Surrogate-model predictions

Crystal	Method	Remark	Work of separation [J/m²]
film of Ru2Si(100) on hexagonal MoS2(0001)	ML-r2SCAN+rVV10	this method failed a lab check: work of separation	1.66
film of Nb3Al2C(100) on BP(110)	ML-r2SCAN+rVV10	this method failed a lab check: work of separation	2.65
I4/mmm Pa(110) on I4/mmm OsAl2(001)	ML-r2SCAN+rVV10	this method failed a lab check: work of separation	3.21
film of Ti2O(0001) on Sc5Si3(0001)	ML-r2SCAN+rVV10	-	3.63
film of TbN(100) on Na2PtO2(001)	ML-r2SCAN+rVV10	-	0.88
Immm Nb3B4(001) on Fm-3m SrSe(100)	ML-r2SCAN+rVV10	this method failed a lab check: work of separation	1.12
P43212 Y2Ge2O7(100) on P63mc CuI(10-10)	ML-r2SCAN+rVV10	-	0.63
Pnma Cr3C2(001) on Pnnm PtGe2(110)	ML-r2SCAN+rVV10	-	2.85
film of Zn(0001) on cubic C(111)	ML-r2SCAN+rVV10	this method failed a lab check: work of separation	3.11
film of TiCoSb(100) on AlInP2(100) [zincblende (110)]	ML-r2SCAN+rVV10	-	1.61
film of TiO(001) on ZnO(11-20)	ML-r2SCAN+rVV10	this method failed a lab check: work of separation	2.37
film of TaTe2(20-1) on DyNiSb(110)	ML-r2SCAN+rVV10	this method failed a lab check: work of separation	1.02
Pm-3m ZrRu(110) on P63/mmc La(0001)	ML-r2SCAN+rVV10	-	2.82
Ni(001) on ScN(001) (rock salt structure)	ML-r2SCAN+rVV10	this method failed its lab check	2.25
film of Ti3AlC(100) on Zr5Al3C(10-10)	ML-r2SCAN+rVV10	-	3.2
Os(0001) on Si2N2O(010) (sinoite type)	ML-r2SCAN+rVV10	this method failed its lab check	2.51
film of Ir3Si4(100) on Mg(10-11)	ML-r2SCAN+rVV10	-	2.54
Im-3 IrP3(100) on Fm-3m CaS(100)	ML-r2SCAN+rVV10	-	0.52
film of LaNi2(110) on Zn3Mo2O9(001)	ML-r2SCAN+rVV10	this method failed a lab check: work of separation	1.67
film of Sr3SnO(100) on GeAsSe(001)	ML-r2SCAN+rVV10	this method failed a lab check: work of separation	1.31
Pm-3m NbO(110) on Fm-3m TaN(100)	ML-r2SCAN+rVV10	-	1.93
film of TiPtGe(110) on Cu2CdGeSe4(103)	ML-r2SCAN+rVV10	-	1.79
film of Pd3P2S8(0001) on Te(10-10)	ML-r2SCAN+rVV10	-	0.15
film of PtSe2(0001) on ZrRh3(110)	ML-r2SCAN+rVV10	-	2.02